Estimated by a model fitted to DFT

| Formula | Space group | System | Theory | Result |
|---|---|---|---|---|
| 4H-SiC | P6_3mc | defect pair of an O dopant on a C site and a Pt dopant on a Si site (O(C)–Pt(Si)) | ML-estimated HSE | binding energy of the complex (energy cost of separating the pair) for (O(C)–Pt(Si))^2- from O(C)^0 + Pt(Si)^2- 2.8 eV |
| ferroelectric orthorhombic HfO2 | - | defect pair of a Lu dopant on a Hf site and a W dopant on a Hf site (Lu(Hf)–W(Hf)) | ML-predicted HSE | binding energy of the complex (energy cost of separating the pair) for neutral defects 3.15 eV |
| diamond cubic Si | - | defect pair of a Cr interstitial and a F interstitial (Cr(i)–F(i)) | estimated HSE | binding energy of the complex (energy cost of separating the pair) for (Cr(i)–F(i))^2+ from Cr(i)^+ + F(i)^+ -0.07 eV |